Estimates, from a fitted model

# ML-estimated highest zone-centre phonon frequency [cm⁻¹]; ML-estimated thermal conductivity [W/(m K)]; ML-estimated volume per atom [Å³]; ML-estimated formation energy [eV/atom]
CrSe2 | 280 7.7 19.7 -0.63
HBa4(CN2)3 | 2445 2.1 18.2 -0.84
InLaO6Te | 686 5.2 14.2 -2.24
La5Ge2.5N0.5 | 275 1.0 28 -0.90
CoPrS3 | 360 1.8 18.8 -1.44
CdC1.9Ta0.1N2 | 2200 2.2 19.4 0.23
Ag3Se3Y | 202 0.49 23 -0.84
VCr0.99In0.01O4 | 931 6.8 11.6 -2.35
CuO3RbZr | 749 1.8 16.8 -2.47
AgHf6 (No. 191) | 190 16 21 -0.09
AlB3O7Sr (No. 67) | 1268 6.6 8.8 -3.06
Rb2HfO3 | 661 1.7 19.2 -2.78
As2B6H26Mn3N8S6 | 2770 2.6 11.9 -0.45
Hf0.1Sn0.9S2 | 347 2.7 23 -0.62
Br5RbSn | 232 0.50 36 -1.19
ILiO6Sr2 | 743 1.8 12.6 -2.12
Ge3Na6O20Ti2Zn7 | 794 2.0 12.9 -2.15
Br2Na10O6Sn | 522 2.0 17.0 -1.73
Ru0.8Au0.2 | 239 57 14.3 0.13
Ba2O6SrTe | 745 1.7 15.8 -2.66
AgDySe3Sr | 181 1.0 25 -1.69
OSb | 561 3.5 18.1 -1.20
Ag2F6Re | 612 0.8 14.1 -1.80
Sr0.9Ba0.1 | 111 14 56 -0.02
CrH12Br2N4Cl | 2876 1.8 11.7 -0.54
CoO6Sr2V | 801 3.0 11.8 -2.62
Sr2Cr0.18Re1.82O6 | 770 3.9 12.4 -2.41
Cl2HK | 1307 1.7 24 -1.53
Pt0.776Ni0.194S2 | 365 27 17.9 -0.38
Ce0.99Pr0.01O3H3 (No. 176) | 3615 2.4 9.8 -2.10
CrNiS4 | 465 4.0 15.8 -0.61
S4SiZn2 (No. 148) | 545 3.0 21 -0.97